Estimates, from a fitted model

Columns: ML-estimated band gap [eV]; ML-estimated heat of formation [eV/atom]; ML-estimated Vickers hardness H_V [GPa]
SrMnGa2Bi2S8 is 1.80 -0.93 2.08
Li4Zr2Ge2.4Si0.6O12 is 5.79 -2.76 8.2
K0.9Rb0.1TlO is 1.81 -1.07 1.17
ZnTbSeO is 2.68 -2.32 4.06
AlTmMoO6 is 3.30 -2.96 8.3
Bi5I0.84Br0.16O7 is 2.74 -1.22 2.38
Sc2Te2.97S0.03 is 0.56 -1.41 2.51
KAg2BiS3 is 1.55 -0.51 0.99
Yb3Fe5O12 is 2.17 -2.49 10.5
Ga5HO8 is 4.76 -2.13 11.6
CsNbAg2Te4 is 1.31 -0.49 1.30
Sr2DyGa6SbO15 is 4.39 -2.54 7.6
Yb(BH4)3 (Fm-3c) is 3.46 -0.27 2.98
Zn2Ge is 0.71 -0.04 3.63
Ba2PtO4 is 1.66 -2.14 5.4
Zr0.7Ti0.3Se2 (P-3m1) is 0.41 -1.40 1.57
Ba3Lu8In6S24 is 2.19 -1.77 3.23
In4GeSe7 is 1.70 -0.56 2.05
SrGa2S2O2 (Cccm) is 4.19 -2.01 4.04
EuAl2Se4 is 2.78 -1.51 2.20
Ba4MgC4N8F2 is 4.59 -1.38 3.85
Sn0.86Ge0.14S is 1.26 -0.48 0.90
SnSe0.87S0.097Te0.003I0.03 is 0.90 -0.43 0.76
Sr5As4H10O20 is 5.22 -1.94 2.66